formula & space group & system & method & result \\
\hline
MgCuK$_{2}$Cl$_{5}$ & I$\bar{4}$2d & - & ML-r²SCAN+rVV10 & hole mass 5.6 m_e \\
PbFe$_{2}$Mg$_{31}$Li$_{2}$O$_{36}$ & P$\bar{1}$ & T = 300 K & ML-r²SCAN+U & isotopically pure lattice thermal conductivity 11.0 W/(m K) \\